Estimates, from a fitted model

Columns: ML-estimated formation enthalpy [eV/atom]; ML-estimated highest zone-centre phonon frequency [cm⁻¹]; ML-estimated bulk modulus [gigapascals]; ML-estimated Debye temperature [kelvin]
ErYO3 -3.93, 625, 154, 445
SiGe9W3O20 -1.82, 1008, 53, 325
CsLaF4 -3.98, 363, 44.0, 247
MnW2O9 -1.88, 1036, 57, 296
Mn2Re2H2SO13 -1.66, 2058, 38.8, 288
I2O7 (Pbca, no. 61) -0.16, 932, 30.6, 278
Nb2Fe3Ge -0.29, 335, 210, 437
Co3Sb -0.04, 255, 133, 331